{"compound": "amorphous Cu85Hf15 oxide", "method": "ML-r2SCAN meta-GGA", "remark": "a learned potential made the glass", "static dielectric constant": 15.0}